crystal; space group; case; functional; remark; result
SrZn2As2(10-11) [P-3m1] on an AuBr(001) [P4_2/ncm] substrate; -; -; ML-r2SCAN+rVV10 with HSE06 band edges; -; valence offset (film less substrate) 1.99 eV
Ag(111)/1L-SnS2; -; -; ML-r2SCAN+rVV10; -; unrelaxed work of separation 0.88 J/m²
43SnO2–34GeO2–23ZrO2 glass (mol%); -; -; ML-r2SCAN+rVV10; a learned potential made the glass; Young's modulus 106 GPa
Ga0.42Sr0.4Al0.18O0.691N0.406 glass; -; -; an ML model of a learned potential; -; density 4.18 g/cm³
Mg3RuO5; Pmmm; (361) surface; ML-r2SCAN; -; work function 4.04 eV
TiSnS3; Pnma, No. 62; neutral Sn-site vacancy (V(Sn)), Sn-rich limit; ML-r2SCAN+rVV10; -; formation energy 2.13 eV
MgZr2Cu; P4mm; (114) surface; ML-r2SCAN; -; adsorption energy of H by r2SCAN -1.04 eV
amorphous Si70Mo30 oxide; -; -; ML-r2SCAN; a learned potential made the glass; static dielectric constant 5.50